formula; symmetry; case; functional; remark; result
YBi2Cu2O4(1 0 3) slab; I4/mmm; -; ML-r2SCAN; -; ΔE_Cl* (r2SCAN) -1.60 eV
Er on AlGaN2(000-1); -; -; ML-r2SCAN; -; interfacial energy per unit area (γ_int) -2.16 J m⁻²
Zr0.52La0.2Ge0.16B0.12O1.84 glass; -; -; ML-r2SCAN+rVV10; a learned potential made the glass; Young's modulus of elasticity 104 GPa
Nb2Se/H-terminated diamond(110); -; -; ML-r2SCAN with HSE06 band edges; this method failed a lab check; Schottky barrier height for electrons 4.91 eV
KBa3IrO6; R-3c; -; ML-HSE06; -; estimated VBM–CBM gap 1.48 eV
FeIr; Pm-3m; single Fe ↔ Ir site swap, charge: 0; ML-r2SCAN; -; formation energy of a close antisite pair 0.85 eV
HoPt(0 0 1) slab; Cmcm; -; ML-r2SCAN; -; surface energy σ 1.41 J m⁻²
CuPd(110)–BaO(001) interface; -; -; ML-r2SCAN+rVV10 with HSE06 band edges; -; Schottky barrier height for electrons 1.80 eV